Machine-learning estimates, not calculations

Compound  Method  Remark  Work of separation [J/m²]
orthorhombic Ag$_{2}$BaSnS$_{4}$(001) on top of cubic barium telluride (100)  surrogate r2SCAN+rVV10  -  0.6
film of bismuth(0001) on B-terminated titanium diboride (0001) (aluminium diboride type)  surrogate r2SCAN+rVV10  this method has passed no lab check, and failed one on pairs that react  1.44
film of nickel(001) on tantalum hemicarbide (0001) (anti-CdI2 type)  surrogate r2SCAN+rVV10  this method has passed no lab check, and failed one on pairs that react  5.67
CsCl-type SmRh(100) on top of C15 YPt$_{2}$(100)  surrogate r2SCAN+rVV10  -  3.83
I-4 Ni3P(100) on Fm-3m VH2(110)  surrogate r2SCAN+rVV10  -  3.18
rhombohedral gallium fluoride (10$\bar{1}$4) on top of rock-salt nickel oxide (100)  surrogate r2SCAN+rVV10  -  0.93
tetragonal Ti$_{5}$Se$_{4}$(110) on top of tetragonal SrTiN$_{2}$(001)  surrogate r2SCAN+rVV10  this method failed a lab check: work of separation  0.64
tetragonal tantalum tetratelluride (110) on top of fcc copper(111)  surrogate r2SCAN+rVV10  -  1.12
trigonal silicon ditelluride (0001) on top of tetragonal zinc cyanamide (110)  surrogate r2SCAN+rVV10  this method failed a lab check: work of separation  0.27
film of ruthenium aluminide (110) on magnesium silicon nitride (100) (β-NaFeO2 type)  surrogate r2SCAN+rVV10  this method failed its lab check  2.22
Im-3m Cs(100) on Pm-3m CsPbBr3(100)  surrogate r2SCAN+rVV10  this method failed a lab check: work of separation  0.62
film of silver(001) on molybdenum dioxide (010) (tugarinovite type)  surrogate r2SCAN+rVV10  this method has passed no lab check, and failed one on pairs that react  0.84
CsCl-type NdCd(100) on top of rhombohedral bismuth triiodide (0001)  surrogate r2SCAN+rVV10  this method failed a lab check: work of separation  1.41
rhombohedral Ti$_{5}$Al$_{2}$C$_{3}$(0001) on top of tetragonal cadmium diarsenide (100)  surrogate r2SCAN+rVV10  this method failed a lab check: work of separation  3.21
cubic TiW(100) [bcc (100)] on top of cubic cadmium telluride (100)  surrogate r2SCAN+rVV10  this method failed a lab check: work of separation  2.15
bcc tungsten(111) on top of C15 YNi$_{2}$(111)  surrogate r2SCAN+rVV10  -  4.07
P63/mmc Sr(10-11) on Pmmn Cu3Ge(001)  surrogate r2SCAN+rVV10  -  1.96
fcc silver(110) on top of orthorhombic dicalcium stannide (001)  surrogate r2SCAN+rVV10  this method failed a lab check: work of separation  1.52
bcc vanadium(110) on top of cubic cobalt monosilicide (110)  surrogate r2SCAN+rVV10  -  4.46
fcc aluminum(100) on top of defect chalcopyrite zinc indium selenide (100)  surrogate r2SCAN+rVV10  this method failed a lab check: work of separation  0.75
orthorhombic cobalt monoboride (110) on top of rhombohedral RbHoS$_{2}$(10$\bar{1}$4)  surrogate r2SCAN+rVV10  this method failed a lab check: work of separation  1.4
marcasite-type nickel diantimonide (101) on top of orthorhombic Ag$_{3}$Sn(001)  surrogate r2SCAN+rVV10  -  1.25
Pm-3n Nb3Sn(100) on R-3m SnSb2Te4(0001)  surrogate r2SCAN+rVV10  this method failed a lab check: work of separation  2.18
film of hafnium(0001) on iridium oxide (101) (rutile type)  surrogate r2SCAN+rVV10  this method has passed no lab check, and failed one on pairs that react  6.34
Pm-3n Mo3Si(100) on R-3m BaSiF6(10-10)  surrogate r2SCAN+rVV10  this method failed a lab check: work of separation  0.46
Fm-3m Cu(111) on Pnma BaSi2O5(100)  surrogate r2SCAN+rVV10  this method failed a lab check: work of separation  0.36
Fm-3m Ba2MgWO6(110) on Pm-3m RbMnF3(100)  surrogate r2SCAN+rVV10  -  1
C15 HfMo$_{2}$(110) on top of tetragonal diiron boride (001)  surrogate r2SCAN+rVV10  -  4.74
bcc molybdenum(100) on top of orthorhombic CaTi$_{2}$O$_{4}$(001)  surrogate r2SCAN+rVV10  -  2.71
cubic iridium(111) on top of orthorhombic Ir$_{3}$Si$_{4}$(100)  surrogate r2SCAN+rVV10  -  4.09
P-3m1 Hf2N2S(0001) on I41/amd TbPO4(100)  surrogate r2SCAN+rVV10  -  1.19
tetragonal cobalt distannide (101) on top of hexagonal magnesium(0001)  surrogate r2SCAN+rVV10  -  1.28